Surrogate-model predictions for known or invented materials

SrEr2Te4 (Pnma)
functional: ML-r²SCAN+rVV10
modulus of rigidity (G): 24 GPa